Estimates for ideal, clean interfaces

When TiO$_2$ (110) [P4$_2$/mnm] covered by trigonal Sc$_2$C (10$\bar{1}$0) is calculated with surrogate r2SCAN+rVV10 (remark: this method failed a lab check: work of separation), the ideal work of separation is 2.5 J m⁻². We ran surrogate r2SCAN+rVV10 on cubic ScSb (100) covered by pyrite-type PdAs$_2$ (100) and found that its ideal work of separation is 1.3 J m⁻². We ran surrogate r2SCAN+rVV10 on the Ag (111)/corundum-structured Ga$_2$O$_3$ (11$\bar{2}$0) interface (remark: this method failed a lab check: a work of adhesion's change between two substrates) and found that its ideal work of separation is 0.9 J m⁻². When rhombohedral TlBiS$_2$ (0001) covered by hexagonal Re (0001) is calculated with surrogate r2SCAN+rVV10 (remark: this method failed a lab check: work of separation), the ideal work of separation is 0.7 J m⁻². When tetragonal CuAlSe$_2$ (101) covered by hexagonal Ta$_4$AlC$_3$ (0001) is calculated with surrogate r2SCAN+rVV10 (remark: this method failed a lab check: work of separation), the ideal work of separation is 2.2 J m⁻². We ran surrogate r2SCAN+rVV10 on monoclinic Nb$_6$C$_5$ (11$\bar{1}$) covered by orthorhombic CoGe$_2$ (110) and found that its ideal work of separation is 3.5 J m⁻². When tetragonal PbTiO$_3$ (100) covered by cubic LiCl (100) is calculated with surrogate r2SCAN+rVV10, the ideal work of separation is 0.6 J m⁻². When γ-Sr$_2$GeSe$_4$ (100) covered by cubic CsBr (110) is calculated with surrogate r2SCAN+rVV10, the ideal work of separation is 0.5 J m⁻². When tetragonal Mo$_3$B$_2$ (100) covered by body-centered tetragonal In (101) is calculated with surrogate r2SCAN+rVV10, the ideal work of separation is 3 J m⁻². When hexagonal Mg (10$\bar{1}$0) covered by hexagonal BaAg$_5$ (11$\bar{2}$1) is calculated with surrogate r2SCAN+rVV10, the ideal work of separation is 1.5 J m⁻². We ran surrogate r2SCAN+rVV10 on triclinic HfZrO$_4$ (001) [baddeleyite (001)] covered by tetragonal Mn$_3$Ga (001) (remark: this method failed a lab check: work of separation) and found that its ideal work of separation is 2 J m⁻². We ran surrogate r2SCAN+rVV10 on rhombohedral NaRhO$_2$ (0001) covered by orthorhombic AlTaO$_4$ (001) and found that its ideal work of separation is 1 J m⁻². When L12 HfIr$_3$ (110) covered by bcc Mo (110) is calculated with surrogate r2SCAN+rVV10, the ideal work of separation is 5.7 J m⁻². We ran surrogate r2SCAN+rVV10 on orthorhombic K$_2$Se$_3$ (010) covered by cubic RbF (100) and found that its ideal work of separation is 0.3 J m⁻². We ran surrogate r2SCAN+rVV10 on perovskite CaSnO$_3$ (001) covered by B2 TbMg (100) (remark: this method failed a lab check: work of separation) and found that its ideal work of separation is 3.6 J m⁻². When the Ta (110)/LiTaO$_3$ (11$\bar{2}$0) interface is calculated with surrogate r2SCAN+rVV10 (remark: this method failed a lab check: a work of adhesion's change between two substrates), the ideal work of separation is 2.6 J m⁻².